## BaLa5YPdO11 (C2/m)
ML-r2SCAN and HSE06 results
electronic permittivity: 4.32

## In3AlAs4(111) slab (P-43m), from the bulk band edges
ML-HSE06 hybrid DFT results
ionization energy: 5.15 eV

## Be4Rh2Au3 (I41/amd)
ML-r2SCAN meta-GGA results
shear modulus: 70 GPa

## Fe23O32 (C2/m), calculated at 300 K
ML-r2SCAN+U results
isotopically pure lattice thermal conductivity: 6.9 W/(m K)

## amorphous As40Ge2S13Se45
ML-HSE06 hybrid DFT results
remark: a learned potential made the glass
estimated gap without tail states: 2.27 eV

## Y2PtSb (Fmm2)
ML-r2SCAN+rVV10 results
estimated band gap: 0.00 eV

## LaPr4HfGaH7 (P-3m1)
ML-r2SCAN meta-GGA results
energy of formation: -0.57 eV/atom

## RbGdMo2O8 (Pbcn)
ML-r2SCAN meta-GGA results
estimated band gap: 4.08 eV